| formula | symmetry | system | functional | remark | defect formation enthalpy at mid-gap E_F under the growth conditions most favourable to the defect [eV] |
|---|---|---|---|---|---|
| Hg3CdSe4 | Pmn21 | H interstitial defect (H_{i}) | an ML model of the study of a defect (r²SCAN, against HSE06's band edges) | further charges may be stable | 0.65 |